SrMgN2 (#141)
functional: ML-r2SCAN
absorptive part of the interband relative permittivity at 3 eV: 1.86

Pd2Al3Sc3Mg2La2 (#174)
functional: ML-r2SCAN
absorptive part of the interband relative permittivity at 3 eV: 10.0

SnLa2Si (#44)
functional: ML-r2SCAN
absorptive part of the interband relative permittivity at 3 eV: 14.0

Re2Pd3Co (#12)
functional: ML-r2SCAN
absorptive part of the interband relative permittivity at 3 eV: 19.8

Ba2Rh4GaC3 (Pm)
functional: ML-r2SCAN
absorptive part of the interband relative permittivity at 3 eV: 10.3

Bi3Ra7N2 (#65)
functional: ML-r2SCAN+rVV10
absorptive part of the interband relative permittivity at 3 eV: 10.1

PtRuNi3Nd (#65)
functional: ML-r2SCAN
absorptive part of the interband relative permittivity at 3 eV: 14.3

Zr3Fe2Cu (P4/mmm)
functional: ML-r2SCAN
absorptive part of the interband relative permittivity at 3 eV: 15.2

InPd14Mg (#123)
functional: ML-r2SCAN
absorptive part of the interband relative permittivity at 3 eV: 9.9

YRh4Al8 (I4/mmm)
functional: ML-r2SCAN
absorptive part of the interband relative permittivity at 3 eV: 10.3

Hf4YPr (#166)
functional: ML-r2SCAN
absorptive part of the interband relative permittivity at 3 eV: 14.7

Sc4AlN3 (P63/mmc)
functional: ML-r2SCAN
absorptive part of the interband relative permittivity at 3 eV: 6.55

Fe3MgTa2 (#194)
functional: ML-r2SCAN
absorptive part of the interband relative permittivity at 3 eV: 17.1

Ga4Co4Ba3 (#217)
functional: ML-r2SCAN
absorptive part of the interband relative permittivity at 3 eV: 11.2

Mo2IrTe6 (#1)
functional: ML-r2SCAN+rVV10
absorptive part of the interband relative permittivity at 3 eV: 15.7

Hf3CBi (Cmcm)
functional: ML-r2SCAN
absorptive part of the interband relative permittivity at 3 eV: 11.7